cesium thiocyanate (R3m), Au_S defect / ML-HSE06 (remark: further charges may be stable) / charge-state transition level (0/-) referenced to the VBM 2.55 eV